Estimated by a model fitted to DFT

alpha-alumina in R-3c, copper interstitial defect complexed with a vanadium interstitial defect by estimated HSE06 hybrid DFT (remark: shallow levels aren't counted) → (0/-1) CTL above the VBM 7.42 eV
4H-silicon carbide, chlorine dopant on a silicon site complexed with a nickel interstitial defect (Cl_Si–Niᵢ) by surrogate HSE06 hybrid DFT (remark: shallow levels aren't counted) → (+2/+1) CTL above the VBM 1.18 eV